ML-r2SCAN+SOC gives KRb12Li3Cl16 (P-42m) a valence spin splitting coefficient α of 0.010 eV Å. ML-HSE06 predicts that RhI<sub>3</sub> (C2/m, #12) has a reflectance below the gap of 0.21.